These calculated values have been blurred a little, so none is exact.

For a Σ9(114) grain boundary in W, second form, with Si for its roomy atom, the per-defect segregation energy expected from approximate DFT (r2SCAN) is -0.1 eV.
What does approximate PBE0 give for the trap level Et − Ev (+1/0) of a pair made of a C dopant on a N site and a Si dopant on a B site in c-BN? 0.26 eV.
Within the approximate DFT (r2SCAN) approximation, the grain boundary segregation energy for the lowest-energy site for In in W at 750 K takes the value -1.58 eV.
This section concerns a pair made of a C dopant on an As site and a Zn dopant on a Ga site in zinc blende GaAs, whose lowest energy found at a separation of 4.7 Å relative to the nearest-neighbor pair (charge state -2) in approximate DFT (r2SCAN) is about -0.25 eV.
With the approximate r2SCAN+rVV10 with HSE06 band edges functional, the valence-band offset (MoSe2 minus ZrSe2) for the 2D heterostructure ZrSe2/MoSe2 (remark: this method failed a lab check: barrier for holes) works out to about 0.46 eV.
The approximate PBE0 value of the trap level Et − Ev (+1/0) for a pair made of a P dopant on a Si site and antisite Si on the Hf sublattice in tetragonal HfSiO4 (I41/amd) is 5.55 eV.
For the vacancy formation energy E_f of vacancy-mediated Ru diffusion on the Nb sublattice in bcc Nb (Im-3m), approximate DFT (r2SCAN) yields 2.87 eV.
What does approximate hybrid DFT (HSE06) give for the segregation energy from bulk Si0.5Ge0.5 of phosphorus substituted for germanium or silicon at the interface of Si0.5Ge0.5 grown on Si(111) (1.95×10¹⁴ per cm²) (remark: the alloy is an ordered stand-in)? about -0.15 eV.
System: a pair made of a Hf dopant on an In site and an O interstitial in bixbyite In2O3; functional: approximate DFT (r2SCAN); E_bind for (Hf_In-O_i)^+2 from Hf_In^+1 + O_i^+1 (energy cost of separating the pair): -0.19 eV.
For orthorhombic NiSi (001) on a rhombohedral Al2O3 (01-12) substrate (remark: this method failed a lab check: a barrier's change between two metals on one substrate), the electron barrier height expected from approximate r2SCAN+rVV10 with HSE06 band edges is about 3.92 eV.
Estimated donor ionization energy (+1/0) for a pair made of a Sc dopant on a Hf site and interstitial Li in m-HfO2 (approximate hybrid DFT (HSE06)): about 5.5 eV.
